Formula  Space group  Method  Result
a-La2O3-MgO-Sc2O3 (33.3 mol% La2O3 and 11.6 mol% Sc2O3, balance MgO)  -  an ML model of a learned potential  mass per unit volume 4.9 g/cm³
SnNb2O7  C2/c  ML-r²SCAN  εs 28